orthorhombic GeHfMn2 (Pnma) by ML-r2SCAN → resistivity ρ at 300 K 114 μΩ cm
tetragonal Hg4Ir3Pd (P4/mmm) by ML-PBEsol → predicted band gap 0.00 eV
monoclinic As2Au4Cd3In4K3 (P2/m) by ML-r²SCAN+rVV10 → predicted band gap 0.00 eV
monoclinic Fe11Ti4Zr (C2/c) by ML-r2SCAN → unscreened plasma frequency 2.90 eV
PbTiO3 (I4/m), F on O's site, in the growth that favours it most by ML-r²SCAN with HSE06 band edges (remark: further charges may be stable) → ΔHf (EF = E_VBM + Eg/2) -0.43 eV
trigonal As5InO9 (P-3) by ML-r²SCAN+U, with HSE06's ε∞ → ε(0) 8.2
orthorhombic HfIrTiY (Imm2) by ML-r2SCAN → formation energy from the elements -0.55 eV atom⁻¹
SrNiZn (P-62m) by ML-r2SCAN → shear modulus 22.6 GPa
BiFeS3 (P4mm) by ML-HSE06 → ε∞ 10.5
monoclinic Cu2FPS4 (C2/c), copper vacancy diffusion, ion charge: 2, path: the easiest by ML-HSE06 on a learned potential's paths → E_mig 0.65 eV
Zn2VO4 (Imma) by ML-r²SCAN+U (remark: without LO-TO splitting) → ω_max(Γ) 716 1/cm
monoclinic CaO9Zr4 (C2/m) by ML-r2SCAN (remark: without LO-TO splitting) → ω_max(Γ) 765 1/cm